{"formula": "Sr3CaON2", "sg": "P4/mmm", "xc": "ML-r2SCAN", "high-frequency dielectric constant ε_∞": 5.63}
{"formula": "SrMnGe2O6", "sg": "C2/c", "xc": "ML-r²SCAN+U and HSE06", "high-frequency dielectric constant ε_∞": 3.29}
{"formula": "Al2F8Mn", "sg": "C2/m", "xc": "ML-r²SCAN+U and HSE06", "high-frequency dielectric constant ε_∞": 2.05}
{"formula": "garnet-type Cd3Ga2Ge3O12", "xc": "ML-r2SCAN", "high-frequency dielectric constant ε_∞": 3.88}
{"formula": "B2GeO8Sm2", "sg": "Pbcn", "xc": "ML-r2SCAN", "high-frequency dielectric constant ε_∞": 3.51}
{"formula": "C14H8Br2O6Sb", "sg": "R-3", "xc": "ML-r²SCAN and r²SCAN+rVV10", "high-frequency dielectric constant ε_∞": 3.30}
{"formula": "Cs9Nb4O16Rb3", "sg": "F-43m", "xc": "ML-r2SCAN", "high-frequency dielectric constant ε_∞": 2.73}
{"formula": "Se4SnSr3Te", "sg": "Cmcm", "xc": "ML-r²SCAN and r²SCAN+rVV10", "high-frequency dielectric constant ε_∞": 5.71}
{"formula": "Ge2O10Po2Tc", "sg": "P-1", "xc": "ML-r2SCAN", "ion-clamped dielectric constant (r²SCAN)": 5.58}
{"formula": "Al6In2Te3As14Se2", "sg": "I4/m", "xc": "ML-r2SCAN", "ion-clamped dielectric constant (r²SCAN)": 10.8}
{"formula": "ordered Mg0.6Zn0.4F2", "sg": "P-1", "xc": "ML-HSE06", "high-frequency dielectric constant ε_∞": 2.03}
{"formula": "Fe2O12S2W", "sg": "P-1", "xc": "ML-r2SCAN", "ion-clamped dielectric constant (r²SCAN)": 3.72}